Surrogate-model predictions

formula & theory & work of separation [J m-2] \\
\hline
rhombohedral AgScO$_2$(01$\bar{1}$2) with an orthorhombic AlGaN$_2$(010) [wurtzite (10-10)] overlayer & ML-r2SCAN+rVV10 & 1.3 \\
cubic CaO(100) with a rhombohedral SbI$_3$(10$\bar{1}$1) overlayer & ML-r2SCAN+rVV10 & 0.3 \\